Machine-learning estimates for possibly hypothetical materials (not simulated directly).

We ran ML-r2SCAN on Cu₁₂SbPd₇ [I23] and found that its bulk modulus B is 159 GPa. When PbSn0.75Ti0.25O3/K0.5Na0.5Ta0.25Nb0.75O3 on KTa0.25Nb0.75O3(001) is calculated with an ML model of a dielectric-dependent hybrid+SOC (remark: this method failed a lab check), the barrier height for electrons going from PbSn₀.₇₅Ti₀.₂₅O₃ to K₀.₅Na₀.₅Ta₀.₂₅Nb₀.₇₅O₃ is -0.84 eV. When MnPtS₄ [I4₁md] is calculated with ML-BEEF-vdW, the predicted band gap is 0.00 eV. We ran ML-r²SCAN+rVV10 with HSE06 band edges on Pb(001)/rhombohedral trifluoride-structured AlF₃(10−10) and found that its Ec − EF at the interface is 1.67 eV. When a-Hf₀.₅₅Lu₀.₄₅OxNy (N/(N+O) = 0.33) is calculated with ML-r2SCAN (remark: a learned potential made the glass), the εs is 20.3. We ran ML-r2SCAN on the (0 0 1) facet of LaInTiO₅ [C2/c] and found that its surface energy γ is 0.98 J m-2. We ran ML-r²SCAN+rVV10 with HSE06 band edges on the rhombohedral Bi₄Se₃(0001)/cubic BaSnO₃(100) interface (remark: this method failed a lab check) and found that its Ec − EF at the interface is 0.49 eV. We ran ML-r²SCAN with HSE06 band edges on Cl on O's site in C7H8N2O2 [Cc] (remark: further charges may be stable) and found that its E(0/+) - E_VBM is 1.40 eV. When the interchange of one Al atom and one Au atom in AuAl₅O₈ [P-42m] (charge: 0) is calculated with ML-r²SCAN+rVV10, the defect formation energy E_form of a closely spaced antisite pair is 3.24 eV. When Hᵢ in GeSi₂C₃ [Cmc2₁] is calculated with an ML model of the study of a defect (r²SCAN+rVV10, against HSE06's band edges) (remark: further charges may be stable), the defect formation energy for a midgap Fermi level, minimized over the allowed atomic chemical potentials is 2.82 eV. When amorphous Ni56Si23B21 is calculated with ML-r2SCAN (remark: a learned potential made the glass; the modulus is about 15% above a fully relaxed glass's), the Young's modulus of elasticity is 157 GPa. We ran ML-r²SCAN+rVV10 on the (1 0 -1) facet of KHg₂Br₅ [P2₁/m] and found that its VBM depth below vacuum is 6.73 eV. When the HfIr₃/In₂AsP(001) metal-semiconductor junction is calculated with ML-r2SCAN, the interface energy E_int is 0.63 J m-2. We ran ML-r²SCAN+U and HSE06 on Fr3Rb2TlCo2F12 [Immm] and found that its ε_inf is 2.39. When the (10-1) surface of Ti6VAl3 [P21/m] is calculated with ML-r²SCAN+rVV10, the surface energy γ is 2.22 J m-2. When Sc₄Nb₂Tc₄Ge₂O₂₁ [P2₁] is calculated with ML-r2SCAN, the electron band mass is 8.5 m₀. We ran ML-r2SCAN on the (1 0 0) facet of Sr₄Ca₂Zr₃O₁₀S₂ [P2₁/c] and found that its VBM depth below vacuum is 5.86 eV. When RhIr₂Sn₃ [Pnma] is calculated with ML-r2SCAN, the bulk modulus B is 155 GPa. When Sr2Bi2O5 [P-1] is calculated with ML-HSE06, the ε_inf is 3.97. When the Al₀.₅₆₂₅Ga₀.₄₃₇₅As₀.₆₂₅Sb₀.₃₇₅/InP₀.₃₁₂₅As₀.₆₈₇₅ interface grown on InP(110) is calculated with ML-HSE06+SOC (remark: this method failed a lab check), the barrier height for electrons going from Al₀.₅₆₂₅Ga₀.₄₃₇₅As₀.₆₂₅Sb₀.₃₇₅ to InAs₀.₆₈₇₅P₀.₃₁₂₅ is -0.85 eV. We ran ML-r²SCAN+rVV10 on La₂SnSe₄ [Pnma] and found that its ΔHf is -1.72 eV/atom. We ran ML-r2SCAN on the (0001) facet of SrGa₂Si₂ [P-3m1] and found that its work function is 4.53 eV. When C₂₀H₁₄OS [P2₁/m] (at 300 K) is calculated with ML-r2SCAN, the κ_lat without phonon-isotope scattering is 1.69 W/(m K). We ran ML-HSE06 on HgCd₄Se₄S [P-1] and found that its predicted band gap is 1.29 eV.